Approximate values from a learned model for real and hypothetical materials (not simulated directly)

Ca(HCrO3)2 (P-1, triclinic) by ML-r2SCAN+rVV10 -> CBM effective mass 8.7 m₀
AgPdIrF6 (P42nm) by ML-r2SCAN -> CBM effective mass 11.4 m₀